Surrogate-model predictions

formula	method	remark	result
I4/mcm Ta5Si3(110) on Pmmn Cu3Sn(100)	ML-predicted r²SCAN+rVV10	-	work per unit area to separate the interface into two free surfaces 3.42 J/m²
Fm-3m CoSi2(110) on Pnnm Pd2B(010)	ML-predicted r²SCAN+rVV10	-	work per unit area to separate the interface into two free surfaces 2.93 J/m²
Zr2Ni(211) with a CuAu(110) overlayer	ML-predicted r²SCAN+rVV10	-	work per unit area to separate the interface into two free surfaces 3.82 J/m²
Ga(010)/Mo2B(101) (CuAl2 type)	ML-predicted r²SCAN+rVV10	this method has passed no lab check, and failed one on pairs that react	reversible work per unit area to separate the interface into two free surfaces 3.56 J/m²
Ru(0001) with a Nb3Te(111) overlayer	ML-predicted r²SCAN+rVV10	-	work per unit area to separate the interface into two free surfaces 4.52 J/m²
La2O2Se(0001) with an A15 W(111) overlayer	ML-predicted r²SCAN+rVV10	this method failed a lab check: work of separation	work per unit area to separate the interface into two free surfaces 2.8 J/m²
Ga(010)/Y2SiO5(001) (X2 oxyorthosilicate type)	ML-predicted r²SCAN+rVV10	this method failed a lab check: a work of adhesion's change between two substrates	reversible work per unit area to separate the interface into two free surfaces 0.92 J/m²
AuSn4(110) with a Ru(0001) overlayer	ML-predicted r²SCAN+rVV10	-	work per unit area to separate the interface into two free surfaces 2.62 J/m²
Al(100) with a Mo3Ga(110) overlayer	ML-predicted r²SCAN+rVV10	-	work per unit area to separate the interface into two free surfaces 4.61 J/m²
SrH2(011) with a Ti(0001) overlayer	ML-predicted r²SCAN+rVV10	this method failed a lab check: work of separation	work per unit area to separate the interface into two free surfaces 2 J/m²
AlP(100) with a TiRu(110) overlayer	ML-predicted r²SCAN+rVV10	this method failed a lab check: work of separation	work per unit area to separate the interface into two free surfaces 2.88 J/m²
ScSi(001) with a PrB6(111) overlayer	ML-predicted r²SCAN+rVV10	-	work per unit area to separate the interface into two free surfaces 1.78 J/m²
Ta(110)/PdCoO2(01−11) (delafossite type)	ML-predicted r²SCAN+rVV10	this method has passed no lab check, and failed one on pairs that react	reversible work per unit area to separate the interface into two free surfaces 4.41 J/m²
Ar(111) with a KCl(100) overlayer	ML-predicted r²SCAN+rVV10	-	work per unit area to separate the interface into two free surfaces 0.07 J/m²
KTbS2(10-14) with a hexagonal NbN(10-10) overlayer	ML-predicted r²SCAN+rVV10	this method failed a lab check: work of separation	work per unit area to separate the interface into two free surfaces 0.69 J/m²
CaBr2(010) with a cubic TaN(100) overlayer	ML-predicted r²SCAN+rVV10	this method failed a lab check: work of separation	work per unit area to separate the interface into two free surfaces 0.39 J/m²
Ag2O3(110) with an Au(110) overlayer	ML-predicted r²SCAN+rVV10	this method failed a lab check: work of separation	work per unit area to separate the interface into two free surfaces 2.24 J/m²
Mg(0001) with a Co2Si(101) overlayer	ML-predicted r²SCAN+rVV10	-	work per unit area to separate the interface into two free surfaces 2.82 J/m²
P63/mmc Be(0001) on Fd-3m HfMo2(111)	ML-predicted r²SCAN+rVV10	-	work per unit area to separate the interface into two free surfaces 4.3 J/m²
AlSb(100) with a Sr3Ti2O7(001) overlayer	ML-predicted r²SCAN+rVV10	-	work per unit area to separate the interface into two free surfaces 1.11 J/m²
Pt(111)/YSi(010) (CrB type)	ML-predicted r²SCAN+rVV10	this method has passed no lab check, and failed one on pairs that react	reversible work per unit area to separate the interface into two free surfaces 3.87 J/m²
CdP2(010) with a Si2N2O(110) overlayer	ML-predicted r²SCAN+rVV10	-	work per unit area to separate the interface into two free surfaces 1.03 J/m²
Pmmn TaNi3(100) on Im-3m V(100)	ML-predicted r²SCAN+rVV10	-	work per unit area to separate the interface into two free surfaces 4.37 J/m²
BP(100) with a CaTi2O4(001) overlayer	ML-predicted r²SCAN+rVV10	this method failed a lab check: work of separation	work per unit area to separate the interface into two free surfaces 1.98 J/m²